Learned estimates of DFT results for materials that may not exist (not simulated directly):

[ML-r²SCAN] orthorhombic YCoTePd3 in Pmma, #51, (100) surface: adsorption energy of H by r2SCAN = -0.62 eV
[an ML model of the study of adsorption in HSE06 (starting from r2SCAN's structures)] hexagonal SrSn2P2 in P63/mmc, #194, (10-10) surface: adsorption energy of H2O by HSE06 = -0.67 eV
[ML-r²SCAN] orthorhombic La4Ta2GaSi3B2 in Pmm2, #25, (111) surface: adsorption energy of H by r2SCAN = -1.10 eV
[an ML model of the study of adsorption in HSE06+D4 (starting from r2SCAN+rVV10's structures)] cubic Ni7Ge in Fm-3m, #225, (111) surface: adsorption energy of S by HSE06+D4 = -2.13 eV
[ML-RPBE] Lu10Mo3O24 in C2, (100) surface: adsorption energy of H by RPBE = -1.07 eV
[an ML model of the study of adsorption in HSE06 (starting from r2SCAN's structures)] tetragonal InW4Ga8 in I4/mmm, #139, (103) surface: adsorption energy of H by HSE06 = -0.63 eV
[an ML model of the study of adsorption in HSE06+D4 (starting from r2SCAN's structures)] orthorhombic NbMnB2 in Pnma, #62, (210) surface: adsorption energy of H by HSE06+D4 = -1.00 eV
[ML-r²SCAN] ScAl7Zn9Ga7Ni3 in R-3m, (10-10) surface: adsorption energy of H by r2SCAN = -0.30 eV
[ML-r²SCAN] trigonal KPaV2O8 in P-3m1, #164, (01-14) surface: adsorption energy of NH2 by r2SCAN = 1.03 eV
[an ML model of the study of adsorption in HSE06+D4 (starting from r2SCAN+rVV10's structures)] trigonal Ga2GeTe2 in P3m1, #156, (20-21) surface: adsorption energy of C by HSE06+D4 = 4.22 eV
[ML-r²SCAN] rhombohedral ZrMo2Be2C4 in R-3m, #166, (21-34) surface: adsorption energy of O by r2SCAN = -1.44 eV
[ML-r²SCAN] Hf3Ti7AlZn2 in I4/mmm, (107) surface: adsorption energy of O by r2SCAN = -3.69 eV